# A fitted model's guesses for materials that may not exist (not simulated directly)

Compound & Space group & Functional & Elastic constant C12 [GPa] \\
\hline
CsH3Hg & P42/mcm, No. 132 & ML-r2SCAN+rVV10 & 9 \\